Machine-learning estimates, not calculations

estimated r2SCAN run on AlN in P63mc, interstitial I diffusion, wurtzite, charge +1 finished: energy barrier for diffusion (excluding formation) = 1.59 eV
ML-HSE06 run on ZnTe in F-43m, interstitial chromium diffusion, zinc-blende, charge 0 finished: migration barrier = 0.57 eV